# Predictions of a model fitted to DFT for materials that may not exist

We ran ML-r2SCAN+rVV10 on P63/mmc CaIn2P2(10-10) on F-43m ZnSe(110) (remark: this method failed a lab check) and found that its work per unit area to separate the interface into two free surfaces is 0.46 J/m2. When orthorhombic barium bromide (101) on a hexagonal aluminum nitride (10-10) substrate is calculated with ML-r2SCAN+rVV10 (remark: this method failed a lab check), the work per unit area to separate the interface into two free surfaces is 0.79 J/m2. We ran ML-r2SCAN+rVV10 on Fm-3m Al(100) on P3121 AlPO4(0001) (remark: this method failed a lab check) and found that its work per unit area to separate the interface into two free surfaces is 1.20 J/m2. When Fm-3m PbSe(111) on P4/mbm KAlF4(001) is calculated with ML-r2SCAN+rVV10 (remark: this method failed a lab check), the work per unit area to separate the interface into two free surfaces is 0.32 J/m2. When orthorhombic platinum silicide (101) on a cubic gallium arsenide (110) substrate is calculated with ML-r2SCAN+rVV10 (remark: this method failed a lab check), the work per unit area to separate the interface into two free surfaces is 1.43 J/m2. When Fm-3m CdF2(111) on F-43m SiC(110) is calculated with ML-r2SCAN+rVV10 (remark: this method failed a lab check), the work per unit area to separate the interface into two free surfaces is 2.35 J/m2. We ran ML-r2SCAN+rVV10 on tetragonal zinc antimonate (101) on a tetragonal CuBSe₂(103) substrate (remark: this method failed a lab check) and found that its work per unit area to separate the interface into two free surfaces is 1.26 J/m2. We ran ML-r2SCAN+rVV10 on cubic hafnium oxide (111) on an orthorhombic dicalcium stannide (001) substrate (remark: this method failed a lab check) and found that its work per unit area to separate the interface into two free surfaces is 0.93 J/m2. When cubic cesium hexachloroplatinate (100) on a rhombohedral yttrium oxyfluoride (0001) substrate is calculated with ML-r2SCAN+rVV10 (remark: this method failed a lab check), the work per unit area to separate the interface into two free surfaces is 0.17 J/m2. When rhombohedral chromium(III) chloride (0001) on a cubic silicon(111) substrate, coincidence cell 2 is calculated with ML-r2SCAN+rVV10 (remark: this method failed a lab check), the work per unit area to separate the interface into two free surfaces is 0.40 J/m2. When tetragonal barium hydride bromide (001) on a cubic calcium oxide (100) substrate is calculated with ML-r2SCAN+rVV10 (remark: this method failed a lab check), the work per unit area to separate the interface into two free surfaces is 0.29 J/m2. We ran ML-r2SCAN+rVV10 on Fm-3m Au(110) on F-43m LuNiSb(110) (remark: this method failed a lab check) and found that its work per unit area to separate the interface into two free surfaces is 2.57 J/m2. We ran ML-r2SCAN+rVV10 on trigonal barium zincate (10-10) on a tetragonal silver indium telluride (001) substrate (remark: this method failed a lab check) and found that its work per unit area to separate the interface into two free surfaces is 1.14 J/m2. We ran ML-r2SCAN+rVV10 on monoclinic CuAl(11-2) on a rhombohedral BiAlO₃(11-20) substrate (remark: this method failed a lab check) and found that its work per unit area to separate the interface into two free surfaces is 2.14 J/m2. We ran ML-r2SCAN+rVV10 on cubic sodium fluoride (100) on a cubic lead selenide (111) substrate (remark: this method failed a lab check) and found that its work per unit area to separate the interface into two free surfaces is 0.19 J/m2. We ran ML-r2SCAN+rVV10 on hexagonal lead iodide (0001) [4H polytype] on an orthorhombic Ca₃GeO(100) substrate, coincidence cell 2 (remark: this method failed a lab check) and found that its work per unit area to separate the interface into two free surfaces is 0.75 J/m2.